Estimates, from a fitted model

ML-estimated H_V [GPa]
Ti0.7Ta0.3C | 31
CdH10Fe4Se2 | 2.1
CeCu2Si1.09Ge0.91 | 5.6
HoCo3.7Al1.3 | 7.5
TmSi2Ge2 | 4.2
KSe (dipotassium diselenide) | 0.69
Al11Ga4 | 2.1
ScSiN2 | 20
Fe0.97Ni0.03Se | 1.9
BiS | 1.0
Gd2.985Nd0.015Sc1.994Fe0.006Ga3O12 | 12
SrAs2Ag4O6 | 2.3
Cd4Pd9Sr | 3.8
CoNi5 | 1.2
Pt2Mn3Dy3Si | 5.5
P4/nmm Sr2As | 2.0